Estimates for ideal, clean interfaces

Q: What does ML-estimated r2SCAN+rVV10 give for Fm-3m Co2MnSn(111) on Pm-3m TiRu(111)?
A: The W_sep is 5.39 J m-2.

Task: estimate the ML-estimated r2SCAN+rVV10 result for LaMg(110) (Pm-3m) on a Cd(10-10) (P6₃/mmc) substrate.
Answer: W_sep 1.75 J m-2

Task: estimate the ML-estimated r2SCAN+rVV10 result for NdAlO₃(11-20) (R-3c) on a LiB₃O₅(100) (Pna2₁) substrate.
Answer: W_sep 1.65 J m-2

Q: What does ML-estimated r2SCAN+rVV10 give for NbRh₃(110) (Pm-3m) on a MgGeN₂(010) (Pna2₁) substrate (remark: this method failed a lab check: work of separation)?
A: The W_sep is 2.8 J m-2.

Q: What does ML-estimated r2SCAN+rVV10 give for Co₂FeAl(111) (Fm-3m) on a Si(111) (Fd-3m) substrate (remark: this method failed a lab check: work of separation)?
A: The W_sep is 4.4 J m-2.

Task: estimate the ML-estimated r2SCAN+rVV10 result for Nb₂O₅(100) (C2/c) on a Na₃Sb(10-10) (P6₃/mmc) substrate.
Answer: W_sep 0.86 J m-2

Q: What does ML-estimated r2SCAN+rVV10 give for NiSb(10-11) (P6₃/mmc) on a SrS₂(100) (I4/mcm) substrate (remark: this method failed a lab check: work of separation)?
A: The W_sep is 1.57 J m-2.

Q: What does ML-estimated r2SCAN+rVV10 give for RuAs₂(101) (Pnnm) on a GaN(100) (F-43m) substrate?
A: The W_sep is 3.06 J m-2.

Q: What does ML-estimated r2SCAN+rVV10 give for Ti₅Si₃(10-10) (P6₃/mcm) on a Pd₄S(001) (P-42₁c) substrate?
A: The W_sep is 4.75 J m-2.

Task: estimate the ML-estimated r2SCAN+rVV10 result for SrMg(100) (Pm-3m) on a Zr₂Si(001) (I4/mcm) substrate.
Answer: W_sep 2.18 J m-2

Task: estimate the ML-estimated r2SCAN+rVV10 result for P-3m1 SiTe2(10-10) on P63/mmc Pt2Si3(0001).
Answer: W_sep 1.61 J m-2

Task: estimate the ML-estimated r2SCAN+rVV10 result for CaCO₃(0001) (R-3c) on a ScAlO₃(110) (Pnma) substrate.
Answer: W_sep 1.67 J m-2